Calculated results with some random noise added

monoclinic HfO2 (P21/c), interstitial F; approximate hybrid DFT (HSE06) (remark: F_i(+1) can rearrange into a lower defect; the host may rearrange around F_i(0); F_i can rearrange into a lower defect); trap depth E_c − E_t (+1/0) 4.46 eV
Si2N2O (Cmc21), C on N's site next to N on O's site; approximate hybrid DFT (HSE06); trap depth E_c − E_t (+2/+1) 6.6 eV